Estimated by a model fitted to DFT

Crystal; Functional; Remark; Result
Fm-3m Cs2PbCl6(111) on Fm-3m LiI(111); ML-r2SCAN+rVV10; -; separation work 0.4 J/m2
Bi4Se3(0001) on top of TiB(001); ML-r2SCAN+rVV10; -; separation work 2.4 J/m2
R-3m KHoS2(10-11) on P63mc PbI2(0001) [4H polytype]; ML-r2SCAN+rVV10; -; separation work 0.2 J/m2
F-43m NdPdBi(110) on P3221 SiO2(10-11); ML-r2SCAN+rVV10; -; separation work 2.2 J/m2
Pd20Te7(01-12) on top of ScF3(110); ML-r2SCAN+rVV10; this method failed a lab check: work of separation; separation work 0.3 J/m2
Hf2S(0001) on top of BaZrO3(100); ML-r2SCAN+rVV10; this method failed a lab check: work of separation; separation work 2.2 J/m2
Ti(0001) on top of Pr2O2S(0001); ML-r2SCAN+rVV10; this method failed a lab check: work of separation; separation work 2.1 J/m2
TaN(10-10) [P-6m2] on top of LaYO3(001); ML-r2SCAN+rVV10; this method failed a lab check: work of separation; separation work 1.6 J/m2
Cu15Si4(100) on top of ZrN(100); ML-r2SCAN+rVV10; -; separation work 2.2 J/m2
KHoS2(10-14) on top of AgAlO2(10-10); ML-r2SCAN+rVV10; -; separation work 0.8 J/m2
RuAl(110) on ThO2(111) (fluorite structure); ML-r2SCAN+rVV10; this method failed a lab check: a work of adhesion's change between two substrates; ideal work of separation (W_sep) 1.3 J/m2
Cmcm Pd3S(001) on Cmcm ZrSi2(010); ML-r2SCAN+rVV10; -; separation work 3.8 J/m2
cubic CuI(110) on top of RbO(011); ML-r2SCAN+rVV10; -; separation work 0.3 J/m2
In6WO12(0001) on top of CaGa2As2(10-14); ML-r2SCAN+rVV10; -; separation work 0.9 J/m2
Cr3C2(001) on top of SnO(001); ML-r2SCAN+rVV10; this method failed a lab check: work of separation; separation work 1.5 J/m2
BaPd(111) on top of Ti(0001); ML-r2SCAN+rVV10; -; separation work 2.5 J/m2